Surrogate-model predictions (not calculations):

Q: What does ML-r2SCAN with HSE06 band edges give for Si on Sr's site in Sr2Cu(PO4)2 (C2/m) (remark: further charges may be stable)?
A: The charge-state transition level (1+/0) referenced to the VBM is 2.4 eV.

Q: What does ML-r2SCAN with HSE06 band edges give for an O vacancy in monoclinic KLiPuO$_3$ (P2$_1$/m, No. 11) (remark: further charges may be stable)?
A: The charge-state transition level (1+/0) referenced to the VBM is 2.3 eV.